Estimated by a model fitted to DFT

compound; symmetry; case; theory; result
alpha-Al2O3; R-3c; complex of Hf in place of one Al atom and Sn substituting for Al; estimated HSE06; binding energy, neutral complex from neutral partners 2.62 eV
3C-SiC; F-43m; Re-on-C substitution as a nearest neighbour of substitutional Be on the Si site; ML-estimated HSE06; binding energy for Be_Si(-1) + Re_C(+2) → Be_Si–Re_C(+1) 4.18 eV
HfZrO4; Pc; Zn occupying one Hf site in the first coordination shell of Y at a site normally held by Zr, an ordered alloy; ML-predicted HSE06; fixed-charge binding energy (q = -3) -0.17 eV
zinc-blende GaAs; F-43m; Li_i-Li_i pair; estimated HSE06; charge-conserving binding energy for Li_i(+1) + Li_i(+1) + 2 e⁻ → Li_i–Li_i(0) -0.12 eV